Learned estimates of DFT results for known or invented materials (not calculations)

Formula	Symmetry	Theory	Remark	Result
La$_{2}$O$_{3}$(0001)–Mo(110) interface	-	ML-r2SCAN+rVV10	this method failed a lab check	work of separation 1.58 J/m²
Y$_{2}$RhGe	#11	ML-OFR2	-	formation energy -0.88 eV/atom
tetragonal Cu$_{2}$CdGeSe$_{4}$(001) on rhombohedral Fe$_{2}$O$_{3}$(0001)	-	ML-r2SCAN+rVV10	this method failed a lab check	work of separation 1.03 J/m²
a-Zr$_{15.8}$Mg$_{12.9}$Hf$_{12.9}$O$_{34.4}$N$_{23.9}$	-	ML-r2SCAN+rVV10	a learned potential made the glass	Young's modulus 144 GPa
monolayer SnS on Hf(10-10)	-	ML-r2SCAN+rVV10	-	unrelaxed work of separation 4.67 J/m²
Co$_{3}$Ti$_{3}$Se$_{2}$O$_{16}$	#8	ML-r2SCAN+U	-	hole mass 6.2 m_e
amorphous Hf87Ba13 oxide	-	ML-r2SCAN	a learned potential made the glass	static dielectric constant 17.7
rhombohedral InSe(0001) on an orthorhombic ZnSiN$_{2}$(010) substrate	-	ML-r2SCAN+rVV10 with HSE06 band edges	-	valence offset (film less substrate) 1.29 eV